Compound; Space group; Method; Logarithmic derivative of the magnetic moment with respect to volume
MnP2AlS6; C2/c; ML-r2SCAN; 0.10
Ba5Bi8Fe4O21; I4/m; ML-r2SCAN+U; 0.03